Surrogate-model predictions

LiF (110)–Ga (010) interface by ML-predicted r2SCAN+rVV10 (remark: this method failed a lab check: a work of adhesion's change between two substrates) → work of interfacial separation per unit area 0.37 J/m2
I4/mmm Gd₂BiO₂ (101)/R-3c IrF₃ (01-12) interface by ML-predicted r2SCAN+rVV10 (remark: this method failed a lab check: work of separation) → interface separation energy 2.72 J/m2
R-3m Bi₄Se₃ (0001)/Im-3m Cr (100) interface by ML-predicted r2SCAN+rVV10 → interface separation energy 2.19 J/m2
P6₃/mmc Mo₂GaC (0001)/Cmcm LaRh (010) interface by ML-predicted r2SCAN+rVV10 → interface separation energy 2.94 J/m2
Cmcm TaB(001) on Imma BaAg2(112) by ML-predicted r2SCAN+rVV10 → interface separation energy 2.16 J/m2
B-terminated ReB₂ (0001)–Ag (111) interface by ML-predicted r2SCAN+rVV10 (remark: this method has passed no lab check, and failed one on pairs that react) → work of interfacial separation per unit area 1.72 J/m2
Fd-3m LuRh₂ (100)/Pm-3m TmTl (100) interface by ML-predicted r2SCAN+rVV10 → interface separation energy 3.85 J/m2
Fd-3m YPt₂ (111)/R-3m Pt₃Te₄ (0001) interface by ML-predicted r2SCAN+rVV10 → interface separation energy 1.77 J/m2
Fm-3m Mg₂Sn (110)/Fm-3m Rb₂PtCl₆ (100) interface by ML-predicted r2SCAN+rVV10 → interface separation energy 0.62 J/m2
Immm Nb₃B₄ (101)/Fm-3m Pt (110) interface by ML-predicted r2SCAN+rVV10 → interface separation energy 5.42 J/m2
R-3m PtCoO₂ (0001)/Fddd TiGe₂ (111) interface by ML-predicted r2SCAN+rVV10 → interface separation energy 4.65 J/m2
P4₂/mnm CrO₂ (101)/Pm-3m YbIn (111) interface by ML-predicted r2SCAN+rVV10 → interface separation energy 2.65 J/m2
Pnma Ir2Si(001) on P-43m Cu3NbSe4(100) by ML-predicted r2SCAN+rVV10 (remark: this method failed a lab check: work of separation) → interface separation energy 1.18 J/m2
Pm-3m SrHg (110)/Cmcm La₃TaO₇ (001) interface by ML-predicted r2SCAN+rVV10 (remark: this method failed a lab check: work of separation) → interface separation energy 1.42 J/m2
Fm-3m VN (100)/Pnma SrSnO₃ (010) interface by ML-predicted r2SCAN+rVV10 (remark: this method failed a lab check: work of separation) → interface separation energy 2.29 J/m2
Fm-3m Pd (111)/F-43m GaAs (111)A interface by ML-predicted r2SCAN+rVV10 (remark: this method failed a lab check: work of separation) → interface separation energy 2.48 J/m2